formula, space group, system, theory, remark, result
Ba₃SiO₅, I4/mcm, "N_O defect, at the chemical potential limit most favorable to the defect", ML-r2SCAN with HSE06 band edges, further charges may be stable, E_form (E_F at midgap) 0.68 eV
Ba₂PdPtBi₂, P6̄m2, -, ML-r2SCAN meta-GGA, -, electron-phonon resistivity at 300 K 43.6 μΩ cm
GaSb/Al0.625Ga0.375As0.9375Sb0.0625 on InP(001), -, -, ML-HSE06 with spin–orbit coupling, this method failed a lab check, valence-band offset (GaSb minus Al₀.₆₂₅Ga₀.₃₇₅As₀.₉₃₇₅Sb₀.₀₆₂₅) 0.97 eV
monolayer WSi2N4 on NiSi2(110), -, -, ML-r2SCAN+rVV10 with HSE06 band edges, this method failed a lab check, n-type barrier height 1.58 eV
Ge(110)/NiSi interface, -, -, ML-r2SCAN meta-GGA, -, interfacial energy 1.16 J m-2
Ta₂Re, P3̄m1, -, ML-r2SCAN meta-GGA, -, plasma frequency 6.09 eV
junction between Si₀.₄₀₆₂₅Ge₀.₅₉₃₇₅ and Al₀.₇₅Ga₀.₂₅As₀.₀₆₂₅Sb₀.₉₃₇₅ grown on GaSb(001), -, -, ML-HSE06 with spin–orbit coupling, this method failed a lab check, conduction-band offset (Al₀.₇₅Ga₀.₂₅As₀.₀₆₂₅Sb₀.₉₃₇₅ minus Si₀.₄₀₆₂₅Ge₀.₅₉₃₇₅) 1.19 eV
tetragonal Cu₂ZnSnSe₄(001)/cubic PbS(100), -, -, ML-r2SCAN+rVV10 with HSE06 band edges, -, valence-band offset (Cu₂ZnSnSe₄ minus PbS) -0.09 eV
RuO2 on InGaP2(001), -, -, ML-r2SCAN meta-GGA, -, interfacial energy -2.03 J m-2
Ba₃(BO₃)₂, Pnnm, -, ML-r2SCAN meta-GGA, -, formation energy -3.00 eV/atom
LaIr13, Fm-3c, -, ML-r2SCAN meta-GGA, without LO-TO splitting, ω_max(Γ) 234 cm⁻¹
Rb₂LiAlF₆, R3̄m, "(112̄0) facet, from the bulk band edges", ML-HSE06 hybrid DFT, -, ionization energy 9.83 eV
Pd₂Al₂Ge, P3̄m1, (0001) facet, ML-RPBE, -, ΔE_O (RPBE) -0.05 eV
SrEuBr₂F₂, P4mm, -, ML-r2SCANh, -, electronic contribution to the dielectric constant 3.12
Na₅Pr₄Ge₄O₁₆F, I4̄, "Na diffusion via vacancies, ion charge: 2, path: the easiest", ML-r2SCAN on a learned potential's paths, -, migration barrier E_m 0.63 eV
Sc₃TlSe₄O₂, Ia3̄, -, ML-r2SCAN meta-GGA, -, hole effective mass m_h* 0.65 mₑ
Ba3Te2S, C2/c, at 300 K, ML-r2SCAN+rVV10, -, phonon thermal conductivity of the isotopically pure crystal 2.54 W/(m K)
glassy Ta₀.₄₄Bi₀.₄₂P₀.₀₈Sr₀.₀₆O₁.₉₉, -, -, ML-r2SCAN with HSE06's shift, a learned potential made the glass; this method failed a lab check, estimated Tauc bandgap E_g 4.09 eV
Sc3Ge3AsSe6, P-1, (100) surface, ML-r2SCAN meta-GGA, -, ionization energy 5.02 eV
glassy Si₀.₈₉La₀.₀₈Hf₀.₀₃OxNy (N/(N+O) = 0.22), -, -, ML-r2SCAN meta-GGA, a learned potential made the glass, estimated E_g including tail states 3.44 eV
glassy Ga₃₀Se₅₈Si₁₂, -, -, an ML model of a learned potential, -, density 4.13 g/cm3
glassy La₀.₅₇Si₀.₃₁Al₀.₁₂OxNy (N/(N+O) = 0.08), -, -, ML-HSE06 hybrid DFT, a learned potential made the glass, estimated E_g including tail states 4.77 eV
Tl3YI6, C2, -, ML-r2SCAN+rVV10, -, conduction-band effective mass 0.91 mₑ
Mg₈Mn₃Sb₂MoO₂₂, I4/mmm, -, ML-r2SCAN+U, -, shear modulus G 103 GPa
MnAs2, Immm, -, ML-r2SCAN meta-GGA, -, shear modulus G 43.2 GPa
Sc₀.₅Ti₀.₅O₁.₂₇N₀.₃₂/single-layer MoS₂ gate stack, -, -, ML-r2SCAN with hybrid band edges, a learned potential made the glass; this method failed a lab check, conduction-band offset (Sc₀.₅Ti₀.₅O₁.₂₇N₀.₃₂ minus MoS₂) 1.17 eV
In₂RuO₅, P3̄m1, "O diffusion via vacancies, ion charge: -2, path: the easiest", ML-r2SCAN on a learned potential's paths, -, migration barrier E_m 0.98 eV
LiAgIn₂S₄, I4̄, -, ML-HSE06 hybrid DFT, -, electronic contribution to the dielectric constant 5.11
glassy Ge₁₃Se₈₃Sn₄, -, -, ML-r2SCAN+rVV10, a learned potential made the glass, density 4.29 g/cm3
Cd(0001) on NaTaO3(120) (orthorhombic perovskite structure), -, -, ML-r2SCAN+rVV10, this method failed a lab check, interfacial cleavage energy 0.35 J m-2
CoSn₃IrS₁₃, P2₁, -, ML-r2SCAN meta-GGA, -, formation energy -0.36 eV/atom
La₃Ga₃Sn₃P₂O₁₇, P31m, evaluated at temperature T = 300 K, ML-r2SCAN meta-GGA, -, phonon thermal conductivity of the isotopically pure crystal 1.40 W/(m K)